# Surrogate-model predictions

Within ML-r2SCAN with HSE06 band edges, interstitial F in KFe3F10 (space group Fm-3m) (remark: further charges may be stable) is found to have an ε(0/−1) − Ev of 2.0 eV.
Within ML-HSE06, the point defect Va_Zn in ZnGa2SSe3 (space group P1, triclinic) (remark: further charges may be stable) is found to have an ε(0/−1) − Ev of 0.7 eV.
Li on Cd's site in Mg4CdS5 (space group I-4m2) was studied in ML-r2SCAN with HSE06 band edges (remark: further charges may be stable), where its ε(0/−1) − Ev equals 1.1 eV.
The point defect Zr_Si in SiC (silicon carbide) (space group P6_3mc, hexagonal) was studied in ML-r2SCAN (remark: further charges may be stable), where its ε(0/−1) − Ev equals 3.3 eV.
Co on Sn's site in Ag2CdSnS4 (space group Pc) was studied in ML-HSE06 (remark: further charges may be stable), where its ε(0/−1) − Ev equals 0.3 eV.
The point defect Si_Sb in Bi3SbO7 (space group P-1, triclinic) was studied in ML-r2SCAN with HSE06 band edges (remark: further charges may be stable), where its ε(0/−1) − Ev equals 0.8 eV.
Within ML-r2SCAN with HSE06 band edges, N on O's site in Sr2ZnO3 (space group Pnma) (remark: further charges may be stable) is found to have an ε(0/−1) − Ev of 2.3 eV.
Within ML-HSE06, the point defect Va_F in C9H10F6O5 (space group P2_1, monoclinic) (remark: further charges may be stable) is found to have an ε(0/−1) − Ev of 4.9 eV.